* In0.4375Ga0.5625As/In0.3125Al0.6875As0.875P0.125 on In0.4375Al0.5625Sb(001): ML-HSE06+SOC (remark: this method failed a lab check) hole barrier from the first layer into the second 0.3 eV
* junction between Ge and SiGe (Ge fraction 0.6875), (110) orientation, at the in-plane lattice constant of MgS<sub>0.625</sub>Se<sub>0.375</sub>: ML-HSE06+SOC (remark: this method failed a lab check) hole barrier from the first layer into the second 0.2 eV
* junction between CdSTe (Te fraction 0.0625) and In<sub>0.75</sub>Al<sub>0.25</sub>As<sub>0.3125</sub>P<sub>0.6875</sub>, (001) orientation, at the in-plane lattice constant of GaAs: ML-HSE06+SOC (remark: this method failed a lab check) hole barrier from the first layer into the second -0.7 eV
* In0.9375Ga0.0625As/InP on InP(110): ML-HSE06+SOC (remark: this method failed a lab check) hole barrier from the first layer into the second 0.6 eV
* Hg0.25Zn0.625Cd0.125S/GaAs0.5P0.5 on GaAs(001): ML-HSE06+SOC (remark: this method failed a lab check) hole barrier from the first layer into the second -1.0 eV
* Mg0.375Zn0.625O/Cd0.25Zn0.75O on GaN(0001): ML-HSE06+SOC (remark: this method failed a lab check) hole barrier from the first layer into the second -0.4 eV
* junction between SiGe (Ge fraction 0.03125) and SiGe (Ge fraction 0.125), (001) orientation, at the in-plane lattice constant of Si<sub>0.375</sub>Ge<sub>0.625</sub>: ML-HSE06+SOC (remark: this method failed a lab check) hole barrier from the first layer into the second 0.0 eV
* junction between ZnSe and GaSb, (110) orientation, at the in-plane lattice constant of GaAs: ML-HSE06+SOC (remark: this method failed a lab check) hole barrier from the first layer into the second -2.1 eV
* junction between Al<sub>0.0625</sub>Ga<sub>0.9375</sub>As<sub>0.5625</sub>Sb<sub>0.4375</sub> and In<sub>0.4375</sub>Al<sub>0.1875</sub>Ga<sub>0.375</sub>As<sub>0.375</sub>P<sub>0.625</sub>, (001) orientation, at the in-plane lattice constant of In<sub>0.125</sub>Al<sub>0.875</sub>Sb: ML-HSE06+SOC (remark: this method failed a lab check) hole barrier from the first layer into the second 0.4 eV
* junction between In<sub>0.375</sub>Ga<sub>0.625</sub>As<sub>0.5625</sub>Sb<sub>0.4375</sub> and InAs, (110) orientation, at the in-plane lattice constant of GaSb: ML-HSE06+SOC (remark: this method failed a lab check) hole barrier from the first layer into the second 0.4 eV
* junction between In<sub>0.375</sub>Al<sub>0.625</sub>As<sub>0.625</sub>Sb<sub>0.375</sub> and InAlAs (In fraction 0.0625), (001) orientation, at the in-plane lattice constant of InAs: ML-HSE06+SOC (remark: this method failed a lab check) hole barrier from the first layer into the second 0.3 eV
* junction between In<sub>0.6875</sub>Al<sub>0.3125</sub>As<sub>0.75</sub>P<sub>0.25</sub> and AlGaAs (Al fraction 0.6875), (001) orientation, at the in-plane lattice constant of InAs<sub>0.0625</sub>P<sub>0.9375</sub>: ML-HSE06+SOC (remark: this method failed a lab check) hole barrier from the first layer into the second -0.1 eV
* junction between SiGe (Ge fraction 0.4375) and SiGe (Ge fraction 0.25), (001) orientation, at the in-plane lattice constant of Si: ML-HSE06+SOC (remark: this method failed a lab check) hole barrier from the first layer into the second 0.2 eV
* junction between HgMgSe (Hg fraction 0.0625) and In<sub>0.0625</sub>Ga<sub>0.9375</sub>As<sub>0.3125</sub>Sb<sub>0.6875</sub>, (001) orientation, at the in-plane lattice constant of InP: ML-HSE06+SOC (remark: this method failed a lab check) hole barrier from the first layer into the second -2.2 eV
* junction between AlAsSb (Sb fraction 0.1875) and In<sub>0.8125</sub>Ga<sub>0.1875</sub>As<sub>0.4375</sub>P<sub>0.5625</sub>, (110) orientation, at the in-plane lattice constant of GaP: ML-HSE06+SOC (remark: this method failed a lab check) hole barrier from the first layer into the second -0.1 eV
* junction between InAs and InAlAs (In fraction 0.625), (001) orientation, at the in-plane lattice constant of GaAs<sub>0.375</sub>Sb<sub>0.625</sub>: ML-HSE06+SOC (remark: this method failed a lab check) hole barrier from the first layer into the second 0.3 eV
* junction between Al<sub>0.125</sub>Ga<sub>0.875</sub>As<sub>0.4375</sub>Sb<sub>0.5625</sub> and GaAsP (P fraction 0.1875), (001) orientation, at the in-plane lattice constant of GaAs: ML-HSE06+SOC (remark: this method failed a lab check) hole barrier from the first layer into the second 0.7 eV
* junction between GaAsSb (Sb fraction 0.5) and InGaSb (In fraction 0.125), (110) orientation, at the in-plane lattice constant of InP: ML-HSE06+SOC (remark: this method failed a lab check) hole barrier from the first layer into the second -0.6 eV
* junction between In<sub>0.1875</sub>Al<sub>0.8125</sub>As<sub>0.125</sub>P<sub>0.875</sub> and MgS, (001) orientation, at the in-plane lattice constant of In<sub>0.75</sub>Al<sub>0.25</sub>As: ML-HSE06+SOC (remark: this method failed a lab check) hole barrier from the first layer into the second 1.8 eV
* Al0.6875Ga0.3125As0.875P0.125/ZnS0.25Se0.75 on GaAs(110): ML-HSE06+SOC (remark: this method failed a lab check) hole barrier from the first layer into the second 0.7 eV
* junction between In<sub>0.1875</sub>Ga<sub>0.8125</sub>As<sub>0.625</sub>Sb<sub>0.375</sub> and InGaAs (In fraction 0.5), (110) orientation, at the in-plane lattice constant of GaAs: ML-HSE06+SOC (remark: this method failed a lab check) hole barrier from the first layer into the second 0.4 eV
* In0.3125Ga0.6875As0.25Sb0.75/InP0.75Sb0.25 on InAs(001): ML-HSE06+SOC (remark: this method failed a lab check) hole barrier from the first layer into the second 0.5 eV
* In0.375Al0.4375Ga0.1875As/GaAs0.125Sb0.875 on GaAs(001): ML-HSE06+SOC (remark: this method failed a lab check) hole barrier from the first layer into the second -1.1 eV
* junction between InAlAs (In fraction 0.5) and AlAsSb (Sb fraction 0.6875), (001) orientation, at the in-plane lattice constant of InAs: ML-HSE06+SOC (remark: this method failed a lab check) hole barrier from the first layer into the second -0.2 eV